Calculated results with some random noise added

ordered Hf0.5Zr0.5O2 (Pc, #7), defect pair of Y substituting for Hf and Y substituting for Zr (Y_Hf–Y_Zr), ordered alloy by approximate HSE06 hybrid DFT -> transition level above valence band (0/-2) 0.86 eV
rutile (titania), Nb substituting for Ti (Nb_Ti) by approximate HSE06 hybrid DFT (remark: sensitive to the host's soft mode) -> transition level above valence band (+1/0) 2.97 eV
alpha-aluminium oxide (R-3c, #167), defect pair of C substituting for Al and Ge substituting for Al (C_Al–Ge_Al) by approximate HSE06 hybrid DFT (remark: C_Al–Ge_Al(-2) has rearranged away from the named sites; the host may rearrange around C_Al–Ge_Al(-2); C_Al–Ge_Al(-3) has rearranged away from the named sites; the host may rearrange around C_Al–Ge_Al(-3)) -> transition level above valence band (-2/-3) 5.91 eV
monoclinic hafnium dioxide (P2_1/c, #14), defect pair of Si substituting for Hf and the Cu interstitial (Si_Hf–Cu_i) by approximate HSE06 hybrid DFT -> transition level above valence band (0/-1) 5.28 eV